compound	space group	functional	shear modulus [GPa]
LaZn$_2$Ga	No. 194	ML-r²SCAN	38